Q: What does ML-r²SCAN+rVV10 give for Ag5Pd10Se24 (space group I41md)?
A: The predicted band gap is 0.00 eV.

Q: What does ML-r2SCAN meta-GGA give for CaGeO2(O2) (space group P2/c) (at 300 K)?
A: The isotopically pure lattice thermal conductivity is 5.7 W/(m K).